Machine-learning estimates, not calculations

RuAl(111)/CaSe(100) stack; surrogate r2SCAN+rVV10 (remark: this method failed a lab check: work of separation); W<sub>sep</sub> 1.48 J m⁻²
Cmcm VB(001) on I4/mmm SrGa4(101); surrogate r2SCAN+rVV10; W<sub>sep</sub> 3.34 J m⁻²